Estimates for ideal, clean interfaces

According to surrogate r²SCAN+rVV10, tetragonal Nb5Si3 (100)/tetragonal Nb3Si (100) has an interface separation energy of 5 J m⁻². According to surrogate r²SCAN+rVV10, P63/mmc TiSe(10-10) on R-3m SrNiF6(11-20) (remark: this method failed a lab check: work of separation) has an interface separation energy of 2.5 J m⁻². At the surrogate r²SCAN+rVV10 level, Cmcm SrSn(001) on P63/mmc Sm(0001) shows an interface separation energy of 1.5 J m⁻². At the surrogate r²SCAN+rVV10 level, R-3m NaLuS2(0001) on P21/c HfO2(10-1) shows an interface separation energy of 0.5 J m⁻². At the surrogate r²SCAN+rVV10 level, a film of Al (001) on Ti-terminated Ti2AlC (0001) (remark: this method has passed no lab check, and failed one on pairs that react) shows a work of interfacial separation per unit area of 4.1 J m⁻². At the surrogate r²SCAN+rVV10 level, Pnnm PtO2(100) on Cmcm SnSe(010) shows an interface separation energy of 1.8 J m⁻². According to surrogate r²SCAN+rVV10, orthorhombic Pt2Ge3 (201)/cubic YZn (100) has an interface separation energy of 3.1 J m⁻². At the surrogate r²SCAN+rVV10 level, P6/mmm HfB2(0001) on Pm-3m ScAl3(110) shows an interface separation energy of 3.6 J m⁻². According to surrogate r²SCAN+rVV10, hexagonal TaGe2 (0001)/tetragonal SrNb4O6 (001) has an interface separation energy of 1.6 J m⁻². At the surrogate r²SCAN+rVV10 level, orthorhombic CrB4 (100)/cubic FeSi (100) (remark: this method failed a lab check: work of separation) shows an interface separation energy of 4.4 J m⁻². At the surrogate r²SCAN+rVV10 level, cubic HfRu (110)/orthorhombic FeAl6 (100) shows an interface separation energy of 3.4 J m⁻². At the surrogate r²SCAN+rVV10 level, monoclinic Co2Al9 (101)/orthorhombic FeAs2 (001) (remark: this method failed a lab check: work of separation) shows an interface separation energy of 2.8 J m⁻². At the surrogate r²SCAN+rVV10 level, I4/mmm VNi3(101) on P63/mmc PtSn(10-10) shows an interface separation energy of 3.4 J m⁻². According to surrogate r²SCAN+rVV10, Fm-3m Cs2PbCl6(110) on C2/c LiTa3O8(110) has an interface separation energy of 0.3 J m⁻². According to surrogate r²SCAN+rVV10, tetragonal Ta2Se (001)/hexagonal Zr2InN (0001) has an interface separation energy of 2 J m⁻². According to surrogate r²SCAN+rVV10, tetragonal AgGaSe2 (101)/cubic Ge (111) has an interface separation energy of 1.1 J m⁻².